Rough figures, taken from calculations and perturbed at random.

The predicted trap level E_t − E_v (+1/0) for the Al–Ti complex (Al(Hf)–Ti(Hf)) in HfO4Zr (Pc, an ordered alloy) (remark: Al_Hf–Ti_Hf(+1) can rearrange into a lower defect; Al_Hf–Ti_Hf can rearrange into a lower defect; the host may rearrange around Al_Hf–Ti_Hf(+1)), using approximate PBE0, is about 0.8 eV.
Density functional theory with approximate HSE puts the trap level E_t − E_v (-2/-3) for the C–vacancy pair (C(Ge)–V(Ge)) in Ge at 0.5 eV.
What does approximate HSE give for the trap level E_t − E_v (-4/-5) of P on Si's site next to Si on Hf's site in HfSiO4 (I41/amd) (remark: P_Si–Si_Hf(-4) may not be converged; P_Si–Si_Hf(-5) can rearrange into a lower defect; P_Si–Si_Hf(-5) may not be converged; the host may rearrange around P_Si–Si_Hf(-4))? about 6.71 eV.
With exchange and correlation described by approximate PBE0, the trap level E_t − E_v (-1/-2) for the C–Ti complex (C(O)–Ti(Al)) in alpha-Al2O3 (R-3c) is 7.03 eV.
Approximate HSE | F on C's site next to interstitial F in 4H-SiC (P63mc) | trap level E_t − E_v (+2/+1) | about 2.41 eV
This section concerns O on N's site next to interstitial N in wurtzite AlN (P63mc) (remark: O_N–N_i(-2) has rearranged away from the named sites), whose trap level E_t − E_v (0/-2) in approximate r²SCAN is 2.5 eV.
What does approximate r²SCAN give for the trap level E_t − E_v (+5/+3) of C on O's site next to Lu on Hf's site in monoclinic HfO2 (P21/c) (remark: the host may rearrange around C_O–Lu_Hf(+5); C_O–Lu_Hf(+5) may not be converged)? 1.55 eV.
We report the approximate PBE0 trap level E_t − E_v (+3/+1) for the C–H complex (C(O)–H(i)) in ferroelectric orthorhombic HfO2 as 2.77 eV.
If approximate r²SCAN is used for the S–Zr complex (S(O)–Zr(Hf)) in monoclinic HfO2 (P21/c), the resulting trap level E_t − E_v (+4/+2) is about 0.66 eV.
The trap level E_t − E_v (-2/-3) that approximate HSE assigns to the C–W complex (C(O)–W(Hf)) in monoclinic HfO2 (P21/c) (remark: C_O–W_Hf can rearrange into a lower defect) is about 5.45 eV.
For an oxygen divacancy (V(O)–V(O)) in HfO4Si (I41/amd), the approximate r²SCAN trap level E_t − E_v (+2/+1) is about 2.33 eV.
Method: approximate PBE0; property: trap level E_t − E_v (+1/0); structure: Y substituting for Ge (Y(Ge)) in alpha-quartz GeO2 (remark: Y_Ge can rearrange into a lower defect; the host may rearrange around Y_Ge(+1)); value: 1.58 eV.
With approximate r²SCAN, the trap level E_t − E_v (+2/+1) for the C–Cu complex (C(O)–Cu(i)) in alpha-quartz O2Si (P3221) is about 0.44 eV.
Result for Ga on Si's site next to Sc on Si's site in 4H-SiC (P63mc), approximate r²SCAN level, trap level E_t − E_v (0/-1): -0.2 eV.
In this work, the trap level E_t − E_v (+2/+1) for the Au–Te complex (Au(Si)–Te(Si)) in Si (remark: at or just beyond a band edge in HSE06) at the approximate r²SCAN level is -0.5 eV.
